Neural-network predictions for real and hypothetical materials (not simulated directly).

| formula | space group | system | theory | remark | ionisation energy [eV] |
|---|---|---|---|---|---|
| C18H10Br2N2O4(10-1) | P2_1/c | from the bulk band edges | ML-r2SCAN+rVV10 | - | 5.63 |
| CaSb2F8(001) | C2/m | from the bulk band edges | ML-hybrid DFT (HSE06) | - | 7.50 |
| Ag2AlBSe4 | I-4 | (121) surface, from the bulk band edges | ML-r2SCAN+rVV10 | - | 5.88 |
| Ca2MgBiTe(001) | P2_1 | from the bulk band edges | ML-r2SCAN+rVV10 | - | 3.23 |
| GdBiTe3(11-20) | R3m | from the bulk band edges | ML-hybrid DFT (HSE06) | - | 5.20 |
| BaSrFeWO6(110) | C2 | from the bulk band edges | ML-hybrid DFT (HSE06) | - | 3.73 |
| Rb2YPuS4(11-1) | P2/m | from the bulk band edges | ML-hybrid DFT (HSE06) | - | 4.32 |
| Fr2KMn2F7 | I4/mmm | (001) surface, from the bulk band edges | ML-r2SCAN+U | - | 3.72 |
| LiBa3Ir2O9(010) | Cmcm | from the bulk band edges | ML-hybrid DFT (HSE06) | - | 4.64 |
| CuAl3As2Se2(001) | P-4m2 | from the bulk band edges | ML-hybrid DFT (HSE06) | - | 5.51 |
| YbFeTeO6 | P-31c | (10-10) surface, from the bulk band edges | ML-r2SCAN+U | - | 6.69 |
| Cs2CeP2S7(001) | C2 | from the bulk band edges | ML-hybrid DFT (HSE06) | - | 4.72 |
| Ba3Sn4(110) | P4_2/mnm | from the bulk band edges | ML-DFT (r2SCAN) | - | 3.09 |
| Mg3MoO2N2 | P63/mmc | (21-30) surface, from the bulk band edges | ML-DFT (r2SCAN) | - | 3.37 |
| Sr2YNbO6(001) | Fm-3m | from the bulk band edges | ML-hybrid DFT (HSE06) | - | 5.44 |
| CaScHfN3 | P3112 | (0001) surface, from the bulk band edges | ML-DFT (r2SCAN) | - | 1.92 |
| Ca2NdTaO6(011) | P2_1 | from the bulk band edges | ML-r2SCAN+rVV10 | 4f levels left out | 5.05 |
| Lu2ZnO4(010) | Pmc2_1 | from the bulk band edges | ML-hybrid DFT (HSE06) | - | 7.13 |
| CsH20C27N3O6(100) | P2_1 | from the bulk band edges | ML-hybrid DFT (HSE06) | - | 5.62 |
| CaPbTeO6(10-12) | P-31c | from the bulk band edges | ML-DFT (r2SCAN) | - | 7.77 |
| AlSbO4 | Cmmm | (010) surface, from the bulk band edges | ML-r2SCAN+U | - | 8.20 |
| K3(B12H12)I(10-14) | R-3m | from the bulk band edges | ML-hybrid DFT (HSE06) | - | 6.96 |
| AgTeSr2F11 | C2/m | (100) surface, from the bulk band edges | ML-hybrid DFT (HSE06) | - | 8.14 |
| Sr3V2O8 | R-3m | (10-14) surface, from the bulk band edges | ML-hybrid DFT (HSE06) | - | 7.65 |